This document contains no calculations or measurements, only machine-learned estimates of what each named method would give. Some random noise has been added.

For reference, the ML-estimated HSE06 binding energy of the complex (neutral defects, > 0 is attractive) for $\mathrm{P_{O}}$-$\mathrm{H_{i}}$ in hafnium zirconate (No. 7, alloy in an ordered configuration) is 2.72 eV.
For a complex of a phosphorus substitutional on germanium and a germanium vacancy in rutile germanium dioxide (P4_2/mnm, no. 136), the Eb for neutral defects (positive if bound) at the ML-estimated HSE06 level of theory is about 3.9 eV.
Going by ML-estimated HSE06, the binding energy (positive if they attract) (between neutral defects) for Mo on Ga's site next to Ti on Ga's site in zinc-blende GaSb (F-43m) should be about 0.47 eV.
The binding energy of the complex (neutral defects, positive if bound) for the S_P-Mn_In associate in zincblende indium phosphide (F-43m, cubic), according to ML-estimated HSE06, is 0.6 eV.
We report the ML-estimated HSE06 complex binding energy (neutral defects, positive if bound) for the Na$_{i}$–O$_{i}$ pair in monoclinic zirconia as 2.2 eV.
Question: For a S–Sc defect pair (S<sub>O</sub>–Sc<sub>i</sub>) in ferroelectric orthorhombic HfO<sub>2</sub>, what is the binding energy of the complex (> 0 is attractive) for neutral pair from neutral constituents in ML-estimated HSE06? Answer: about 0.94 eV.
The ML-estimated HSE06 functional places the E_bind for neutral defects (positive = bound) for Sr on Zn's site next to interstitial Cu in wurtzite ZnO (P63mc) at 0.9 eV.
Entry for Ni on Si's site next to Zn on Si's site in Si2N2O (Cmc21): ML-estimated HSE06 E_b (neutral pair from neutral constituents, positive = bound) = 1.09 eV.
We report the ML-estimated HSE06 binding energy (neutral pair relative to its separate neutral parts, positive if bound) for an adsorbed oxygen atom and the Ti_Te substitutional defect in adjacent positions in the single-layer MoTe$_{2}$ lattice as 2.81 eV.
The entry for a Cr–Li defect pair (Cr(B)–Li(B)) in cubic BAs records the ML-estimated HSE06 binding energy (positive if they attract) (between neutral defects) as 0.9 eV.
The ML-estimated HSE06 binding energy (positive if they attract) (between neutral defects) for a pair made of In-site vanadium and a vacancy on the Ga sublattice in InGaZnO4 (IGZO) (P2/m, no. 10, compositionally ordered alloy) is 4.0 eV.
